Machine-learning estimates, not calculations

According to ML-r2SCAN+rVV10, a film of Zr<sub>2</sub>Si (101) on Pt (111) has an interface separation energy of 5.2 J/m^2.
According to ML-r2SCAN+rVV10, a film of tetragonal PbTiO<sub>3</sub> (100) on CaB<sub>2</sub>O<sub>4</sub> (001) has an interface separation energy of 1.2 J/m^2.
According to ML-r2SCAN+rVV10, I4/mcm V5Si3(101) on P212121 Ag2GeO3(010) (remark: this method failed a lab check: work of separation) has an interface separation energy of 3.4 J/m^2.
According to ML-r2SCAN+rVV10, a film of YbPd (111) on fcc Co (100) has an interface separation energy of 2.7 J/m^2.